Ag2SeO4 (Fd-3m, #227)
functional: ML-r2SCAN and HSE06
highest infrared intensity among the vibrational modes: 1769 km/mol

barium gadolinium ruthenium oxide Ba3GdRuO6 (R-3c, #167)
functional: ML-r2SCAN and HSE06
highest infrared intensity among the vibrational modes: 2243 km/mol

Ba2HfZrN4 (P-1)
functional: ML-r2SCAN meta-GGA
highest infrared intensity among the vibrational modes: 2906 km/mol

strontium silver fluoride SrAg2F8 (I422, #97)
functional: ML-r2SCAN meta-GGA
highest infrared intensity among the vibrational modes: 621 km/mol

alpha-SrCr2O4
functional: ML-r2SCAN+U and HSE06
highest infrared intensity among the vibrational modes: 1403 km/mol

CoB2O4 (C2/c, #15)
functional: ML-r2SCAN+U and HSE06
highest infrared intensity among the vibrational modes: 1570 km/mol

Cs5LiZnTe2Se2S2 (P-1, #2)
functional: ML-r2SCAN+rVV10 and r2SCAN
highest infrared intensity among the vibrational modes: 321 km/mol

iron gold fluoride Fe3AuF12 (P-1, #2)
functional: ML-PBEsol+U
highest infrared intensity among the vibrational modes: 1189 km/mol

SON (C2/m, #12)
functional: ML-r2SCAN and PBEsol+U
highest infrared intensity among the vibrational modes: 572 km/mol

TlAgTeO3 (Iba2, #45)
functional: ML-r2SCAN+rVV10 and r2SCAN
highest infrared intensity among the vibrational modes: 731 km/mol

Ba2ZnAs2O8 (P2_1/c, #14)
functional: ML-r2SCAN meta-GGA
highest infrared intensity among the vibrational modes: 882 km/mol

rubidium thallium oxide Rb3TlO2 (Pnma, #62)
functional: ML-r2SCAN meta-GGA
highest infrared intensity among the vibrational modes: 676 km/mol

K2Tc(BO3)2 (R-3m, #166)
functional: ML-r2SCAN and HSE06
highest infrared intensity among the vibrational modes: 6475 km/mol

strontium phosphide SrP2 (P2_1/c, #14)
functional: ML-r2SCAN+rVV10 and r2SCAN
highest infrared intensity among the vibrational modes: 117 km/mol

calcium copper sulfide Ca2Cu2S3 (P6_3/mmc, #194)
functional: ML-r2SCAN meta-GGA
highest infrared intensity among the vibrational modes: 1016 km/mol

Fr5PuB2PtSe4O22 (P21/c)
functional: ML-r2SCAN+rVV10 and r2SCAN
highest infrared intensity among the vibrational modes: 2815 km/mol

Sc7AlSn8O20 (Pbcm)
functional: ML-r2SCAN+U
highest infrared intensity among the vibrational modes: 3688 km/mol

Ra3CoRhO6 (C2/c)
functional: ML-r2SCAN+U and HSE06
highest infrared intensity among the vibrational modes: 1247 km/mol

Cd(VO)2(PO4)2 (C2/m, #12)
functional: ML-r2SCAN+U and HSE06
highest infrared intensity among the vibrational modes: 3118 km/mol

lithium actinium silver oxide LiAc2AgO4 (P2_1/c, #14)
functional: ML-r2SCAN meta-GGA
highest infrared intensity among the vibrational modes: 927 km/mol

BiSb3Te6 (P21/m)
functional: ML-r2SCAN+rVV10 and r2SCAN
highest infrared intensity among the vibrational modes: 1245 km/mol

scandium zirconium sulfide ScZrS6 (Pm, #6)
functional: ML-r2SCAN+rVV10 and r2SCAN
highest infrared intensity among the vibrational modes: 704 km/mol

CrAmTeO6 (C2/c, #15)
functional: ML-r2SCAN+U and PBEsol+U
highest infrared intensity among the vibrational modes: 1256 km/mol

CdZnTeSe (R3m)
functional: ML-r2SCAN+rVV10 and r2SCAN
highest infrared intensity among the vibrational modes: 247 km/mol